Machine-learning estimates, not calculations

β-Si3N4 (space group P6_3/m), hafnium–bromine complex (Hf_Si–Br_N) / surrogate HSE06 / pairing energy ((Br_N-Hf_Si)^0 formed from Br_N^0 + Hf_Si^0, positive means attraction) 0.91 eV